1. Cs<sub>2</sub>NiSn<sub>3</sub>As in R3m: ML-HSE06 predicted bandgap energy 0.05 eV
2. MnTc2Hf in Fm-3m, (111) surface: ML-r2SCAN surface energy σ 2.71 J/m^2
3. amorphous Si<sub>0.63</sub>B<sub>0.3</sub>Li<sub>0.07</sub>O<sub>1.745</sub>: ML-r2SCAN+rVV10 (remark: a learned potential made the glass) mass density 2.12 g/cc
4. FeAg<sub>2</sub>(11-20) surface in P6/mmm: ML-r2SCAN+rVV10 electron work function 4.51 eV
5. Ag<sub>2</sub>LuInSe<sub>4</sub> in I-4, In vacancy (VIn): ML-r2SCAN+rVV10 with HSE06 band edges (remark: further charges may be stable) (1-/0) charge transition level above the VBM 0.63 eV
6. CaPd2PtB in P4/nmm: ML-r2SCAN shear elastic modulus 43.8 GPa
7. CoNb on a-HfO<sub>2</sub>: ML-r2SCAN (remark: a learned potential made the glass) unrelaxed work of separation 2.90 J/m^2
8. amorphous Sb30As8Te37S25: ML-HSE06 (remark: a learned potential made the glass) predicted bandgap energy with band tails omitted 1.50 eV
9. Ba<sub>3</sub>CuZn<sub>3</sub> in R3m: ML-r2SCAN+rVV10 shear elastic modulus 6.3 GPa
10. Cu<sub>3</sub>Hg<sub>3</sub>Be<sub>3</sub>Ga<sub>2</sub>BTe<sub>12</sub> in I-4, H interstitial (H<sub>i</sub>): an ML model of the study of a defect (r2SCAN, against HSE06's band edges) (remark: further charges may be stable) defect formation energy (DFE) with E<sub>F</sub> at the center of the band gap, under defect-favoring growth conditions 1.61 eV
11. Ba2Au2P2Se6 in C2/m: ML-r2SCAN+rVV10 hole effective mass 0.73 m₀
12. CdV on a-HfO<sub>2</sub>: ML-r2SCAN (remark: a learned potential made the glass) unrelaxed work of separation 0.93 J/m^2
13. amorphous Si37La35N28 oxide: ML-r2SCAN (remark: a learned potential made the glass) static relative permittivity ε<sub>r</sub> 12.4
14. In<sub>0.3125</sub>Al<sub>0.5</sub>Ga<sub>0.1875</sub>As/Al<sub>0.125</sub>Ga<sub>0.875</sub>As<sub>0.8125</sub>Sb<sub>0.1875</sub> interface, pseudomorphic on InP(001): ML-HSE06 + SOC (remark: this method failed a lab check) barrier height for electrons going from In<sub>0.3125</sub>Al<sub>0.5</sub>Ga<sub>0.1875</sub>As to Al<sub>0.125</sub>Ga<sub>0.875</sub>As<sub>0.8125</sub>Sb<sub>0.1875</sub> -0.18 eV
15. amorphous SiO<sub>2</sub>/HfO<sub>2</sub> with a mixed-oxide dipole layer (75% B, 25% Na): ML-r2SCAN (remark: a learned potential made the glass; this method failed a lab check; the HfO2 is largely crystalline) ΔV<sub>T</sub> -0.791 V
16. ordered Sr<sub>0.25</sub>Ca<sub>0.75</sub>Zr<sub>0.75</sub>Ti<sub>0.25</sub>O<sub>3</sub> in R3m, V<sub>O</sub> migration, ion charge: -2, path: the easiest: ML-r2SCAN on a learned potential's paths migration energy 0.62 eV